# Predictions of a model fitted to DFT for materials that may not exist (not first-principles results)

ML-r2SCAN+D3 run on glassy Ga–Ge–Sb–S (8 at.% Ga, 22 at.% Ge, 15 at.% Sb and 55 at.% S) (remark: a learned potential made the glass) finished: formation energy = -0.3 eV/atom
an ML model of a dielectric-dependent hybrid + spin-orbit coupling run on Pb0.5Ca0.5TiO3/SrTi0.75Zr0.25O3 heterostructure, pseudomorphic on PbZr0.25Ti0.75O3(001) (remark: this method failed a lab check) finished: hole barrier from the first layer into the second = 1.3 eV
ML-r2SCAN with HSE06's shift run on amorphous Hf71La20Ba9 oxide (remark: a learned potential made the glass; this method failed a lab check) finished: estimated Tauc gap = 5.5 eV
ML-r2SCAN+rVV10 run on glassy AlSiZrOx (Al:Si:Zr = 47:36:17) (remark: a learned potential made the glass) finished: density = 3.2 g/cm³
ML-r²SCAN run on Al2O3–largely disordered AlPt interface, with 7 interfacial O atoms per nm² (remark: a learned potential made the glass) finished: unrelaxed work of separation = 3.3 J/m²
ML-HSE06 run on orthorhombic AlLiNa2P2 [#64], P antisite on the Na site (remark: further charges may be stable) finished: transition level above valence band (0/-1) = 1.8 eV
ML-r2SCAN+rVV10 with HSE06 band edges run on WSe2(0001)/Sr3GaN3(10-11) interface finished: valence offset (film less substrate) = -0.6 eV
ML-r2SCAN with HSE06's shift run on glassy Ge–Si–S (18 at.% Ge, 77 at.% Si and 5 at.% S) (remark: a learned potential made the glass; this method failed a lab check) finished: estimated Tauc gap = 1.2 eV
ML-HSE06, on the structure from r2SCAN+rVV10 run on tetragonal Mg23Te32WZn8 [#111] finished: electronic permittivity in HSE06 = 5.6
ML-r²SCAN run on crystalline Zr3TaN4 on amorphous HfO2 with 2 O/nm² between them (remark: a learned potential made the glass) finished: unrelaxed work of separation = 3.9 J/m²
ML-r²SCAN run on cubic AlCoRuTa [#216], neutral vacant Ta site, Ta-rich conditions finished: formation energy = 2.8 eV
ML-r²SCAN run on amorphous In31Si27Ta42 (remark: a learned potential made the glass) finished: density = 10.7 g/cm³
an ML model of the study of a defect (r2SCAN+rVV10, against HSE06's band edges) run on trigonal CuIn5S13Sc2Sn [#156], Zn interstitial (remark: further charges may be stable) finished: defect's formation energy in mid-gap, under the growth that favours it = 0.3 eV
ML-r2SCAN with hybrid band edges run on Hf0.8Mg0.2O1.8/1L-MoS2 gate stack (remark: a learned potential made the glass; this method failed a lab check) finished: electron barrier = 2.6 eV
ML-r²SCAN run on tetragonal Al2BeCaGd2O12Zr2 [#142] finished: estimated band gap = 4.1 eV
ML-r2SCAN+U run on monoclinic Cr2O6PbSr [#15] finished: electron effective mass = 3 m_e
ML-r2SCAN+rVV10 run on P-4m2 InGaP2(112) [zincblende (110)] on R-3m LaCuO2(01-12) (remark: this method failed a lab check) finished: work of separation = 0.8 J/m²
ML-r2SCAN+rVV10 with HSE06 band edges run on tetragonal As2BaZn2 [#105], C-for-As substitution (remark: further charges may be stable) finished: transition level above valence band (+1/0) = 0.0 eV
ML-r²SCAN run on monoclinic Cu2Pt3Ti [#12] finished: bulk modulus = 219 GPa
ML-r2SCAN+rVV10 run on hexagonal MgS [#194], (11-24) surface plane finished: ionization potential = 5.6 eV
ML-r2SCAN+rVV10 run on glassy Ge–Te–S (48 at.% Ge, 16 at.% Te and 36 at.% S) (remark: a learned potential made the glass) finished: density = 4.3 g/cm³
ML-r2SCAN+rVV10 run on Sr2CaP2 [Ibam] finished: hole mass = 0.6 m_e
ML-HSE06 on a learned potential's paths run on YAlO3 [Pnma], Y migration by the vacancy mechanism, charge: 3, path: the easiest finished: migration barrier = 4.1 eV
ML-r²SCAN run on rhombohedral Cr3O [#167], (0001) surface plane finished: work function = 4.8 eV
ML-r2SCAN+rVV10 run on 1L-MoSe2 on a Pb(111) electrode finished: unrelaxed work of separation = 0.4 J/m²
ML-r²SCAN run on monoclinic Al2EuS4 [#8] (remark: without LO-TO splitting) finished: highest zone-center phonon = 517 cm-1
ML-r2SCAN+rVV10 with HSE06 band edges run on Pbam PbZrO3(100) on F-43m CuBr(110), fit 2 finished: valence offset (film less substrate) = -0.6 eV
ML-HSE06 + spin-orbit coupling run on Ga0.9375In0.0625As/GaP0.25As0.75 heterostructure, pseudomorphic on GaAs(001) (remark: this method failed a lab check) finished: hole barrier from the first layer into the second = 0.1 eV
ML-r2SCAN+rVV10 with HSE06 band edges run on P21/c Ca3WO6(10-1) on F-43m BAs(111)B finished: valence offset (film less substrate) = -4.0 eV
ML-r²SCAN run on orthorhombic AuBi2GaPb3Te8 [#36] (remark: without LO-TO splitting) finished: highest zone-center phonon = 197 cm-1
ML-r²SCAN run on triclinic Ba2CCuF10N2W [#1] finished: electronic permittivity = 2.6
ML-r2SCAN, quasi-harmonic to first order run on orthorhombic Ga3Sc4Sn [#44] finished: mean linear thermal expansion at 300 K by r2SCAN = 12 10⁻⁶/K